formula	functional	remark	energy of formation from the elements [eV atom⁻¹]
(SiO2)0.766(CaO)0.17(P2O5)0.064 glass	ML-r2SCAN+rVV10	a learned potential made the glass	-2.96
glassy Zr53Nb18B29 (at.%)	ML-r²SCAN	a learned potential made the glass	-0.18
amorphous Si65Mg15B10Al10 oxide	ML-r2SCAN+rVV10	a learned potential made the glass	-2.94
As61Sb17Se22 glass (at.%)	ML-r2SCAN+rVV10	a learned potential made the glass	0.05
(GeO2)0.48(SnO2)0.39(HfO2)0.13 glass	ML-r2SCAN+rVV10	a learned potential made the glass	-1.94
Si0.87Mg0.13O0.559N0.874 glass	ML-r2SCAN+rVV10	a learned potential made the glass	-1.74
(SiO2)0.42(GeO2)0.4(WO3)0.18 glass	ML-r2SCAN+rVV10	a learned potential made the glass	-2.30
glassy Co50Fe20B15P15 (at.%)	ML-r²SCAN	a learned potential made the glass	-0.11
glassy Mo77Ta7B16 (at.%)	ML-r²SCAN	a learned potential made the glass	0.15
amorphous Si76La16B8 oxynitride with 35% N	ML-r2SCAN+rVV10	a learned potential made the glass	-2.35
amorphous Sn48Zn44In8 oxide	ML-r2SCAN+rVV10	a learned potential made the glass	-1.69
amorphous Sn65Ga23Mo12 oxide	ML-r2SCAN+rVV10	a learned potential made the glass	-1.87
amorphous Si97Ni3 oxide	ML-r2SCAN+rVV10	a learned potential made the glass	-2.97
Pb31Ge4S65 glass (at.%)	ML-r2SCAN+rVV10	a learned potential made the glass	-0.27
Ge29As46Sb3Se22 glass (at.%)	ML-r2SCAN+rVV10	a learned potential made the glass	0.02
(TiO2)0.571(Al2O3)0.264(B2O3)0.164 glass	ML-r2SCAN+rVV10	a learned potential made the glass	-3.08